BaLi2MgV2O8 in Cm, Mo on V's site | ML-r²SCAN with HSE06 band edges (remark: further charges may be stable) | trap level Et − Ev (0/-) 5.03 eV
BiNiTb in F-43m, point defect Ca_Bi | ML-HSE06 (remark: further charges may be stable; 4f levels left out) | trap level Et − Ev (0/-) 0.02 eV
Ga2SiSe in C2/c, point defect Ni_Si | ML-HSE06 (remark: further charges may be stable) | trap level Et − Ev (0/-) 0.41 eV
lithium orthoantimonate in I-43m, point defect V_O | ML-HSE06 (remark: further charges may be stable) | trap level Et − Ev (0/-) 4.64 eV
HgCaSSe in R3m, Li on Ca's site | ML-r²SCAN+rVV10 with HSE06 band edges (remark: further charges may be stable) | trap level Et − Ev (0/-) 0.16 eV
CaF2 in Pnma, Cu on Ca's site | ML-r²SCAN with HSE06 band edges (remark: further charges may be stable) | trap level Et − Ev (0/-) 5.49 eV
barium fluorozirconate in Cmme, point defect F_i | ML-r²SCAN with HSE06 band edges (remark: further charges may be stable) | trap level Et − Ev (0/-) 2.34 eV
AlCsP2SeS6 in P4/m, point defect V_P | ML-HSE06 (remark: further charges may be stable) | trap level Et − Ev (0/-) 1.62 eV
TaNa5O5 in C2/m, point defect O_i | ML-r²SCAN with HSE06 band edges (remark: further charges may be stable) | trap level Et − Ev (0/-) 1.95 eV
BaSbO2Cl in Cmcm, point defect N_O | ML-r²SCAN with HSE06 band edges (remark: further charges may be stable) | trap level Et − Ev (0/-) 1.42 eV
magnesium indate in Fd-3m, point defect N_O | ML-HSE06 (remark: further charges may be stable) | trap level Et − Ev (0/-) 2.25 eV
MoYCaLiO6 in Pc, point defect Cu_Ca | ML-r²SCAN with HSE06 band edges (remark: further charges may be stable) | trap level Et − Ev (0/-) 2.95 eV
BaZn(CO3)F2 in P63/m, K on Ba's site | ML-r²SCAN with HSE06 band edges (remark: further charges may be stable) | trap level Et − Ev (0/-) 1.39 eV
orthorhombic aluminium molybdate, point defect Mn_Mo | ML-r²SCAN with HSE06 band edges (remark: further charges may be stable) | trap level Et − Ev (0/-) 2.99 eV
Sr2GaSiP in P21/m, Al on Ga's site | ML-HSE06 (remark: further charges may be stable) | trap level Et − Ev (0/-) 0.56 eV
Sr6ScAc(BO3)6 in R-3, O vacancy | ML-DD-RSH-CAM (remark: further charges may be stable) | trap level Et − Ev (0/-) 7.38 eV
elemental selenium in Fd-3m, point defect F_Se | ML-HSE06 (remark: further charges may be stable) | trap level Et − Ev (0/-) 0.84 eV
As2S3 in P21/c, S vacancy | ML-r²SCAN+rVV10 with HSE06 band edges (remark: further charges may be stable) | trap level Et − Ev (0/-) 2.33 eV
Cu2MoS4 in P-42m, Te on S's site | ML-HSE06 (remark: further charges may be stable) | trap level Et − Ev (0/-) 2.15 eV
MgGeTe2 in R-3m, point defect Cr_Mg | ML-HSE06 (remark: further charges may be stable) | trap level Et − Ev (0/-) 0.37 eV
luzonite-type In0.25Ga0.75As, point defect Mg_In | ML-DD-RSH-CAM (remark: further charges may be stable) | trap level Et − Ev (0/-) 0.01 eV
BaS2F10 in C2/c, interstitial F | ML-DD-RSH-CAM (remark: further charges may be stable) | trap level Et − Ev (0/-) 4.72 eV
MoAlLa2O6 in P2_1/c, point defect N_O | ML-HSE06 (remark: further charges may be stable) | trap level Et − Ev (0/-) 0.87 eV
Sn2K3ClF6 in R-3c, point defect V_F | ML-DD-RSH-CAM (remark: further charges may be stable) | trap level Et − Ev (0/-) 4.76 eV
Zn2P2O7 in C2/c, Si on P's site | ML-r²SCAN with HSE06 band edges (remark: further charges may be stable) | trap level Et − Ev (0/-) 1.59 eV
cadmium tin diarsenide in I-42d, point defect V_As | ML-HSE06 (remark: further charges may be stable) | trap level Et − Ev (0/-) 0.33 eV
SrZn2As2O8 in P2_1/c, point defect Cu_Sr | ML-DD-RSH-CAM (remark: further charges may be stable) | trap level Et − Ev (0/-) 5.36 eV
GaBaCsTeSe2 in P-1, point defect V_Ga | ML-r²SCAN with HSE06 band edges (remark: further charges may be stable) | trap level Et − Ev (0/-) 1.03 eV
barium triselenide in P-42_1m, point defect H_i | ML-r²SCAN with HSE06 band edges (remark: further charges may be stable) | trap level Et − Ev (0/-) 1.07 eV
TcRb2Br6F6 in C2/m, point defect V_Br | ML-DD-RSH-CAM (remark: further charges may be stable) | trap level Et − Ev (0/-) 3.35 eV
magnesium aluminium oxide in Pnma, point defect Fe_Al | ML-HSE06 (remark: further charges may be stable) | trap level Et − Ev (0/-) 3.95 eV
CuZn2AlSe4 in I-42m, N on Se's site | ML-DD-RSH-CAM (remark: further charges may be stable) | trap level Et − Ev (0/-) 1.23 eV